Machine-learning estimates (not calculations)

Within ML-r2SCAN, the Ti2Pd3/6H-SiC(0001) interface is found to have a specific interface energy γ_i of 1.50 J/m^2. Cd5HfK2Te2Se6 in Cmc2_1, no. 36 was studied in ML-r²SCAN+rVV10, where its compression modulus equals 27.9 GPa. Within ML-r²SCAN+rVV10, P4/mmm CoPt(001) on P6/mmm NbB2(10-11) (remark: this method failed a lab check) is found to have an ideal work of separation (W_sep) of 4.06 J/m^2. Within ML-r2SCAN, ScLa3CaSi3O13 in P2_1, no. 4 is found to have a predicted bandgap energy of 5.13 eV. Within ML-r2SCAN, melt-quenched amorphous Ta16.7Si10.9Y4.5O63.2N4.8 (remark: a learned potential made the glass) is found to have a predicted energy gap including band tails of 3.37 eV. the (102) SnCdTl2S4 surface in I-42m, no. 121 was studied in ML-r²SCAN+rVV10, where its surface energy equals 0.40 J/m^2. Within ML-r2SCAN, Al4Pt4Dy in P6_3/mmc, no. 194 is found to have an electron-phonon resistivity at 300 K of 13.6 uOhm cm. PdTlF5 in P-3m1, no. 164 was studied in ML-r2SCAN, where its static relative permittivity equals 7.6.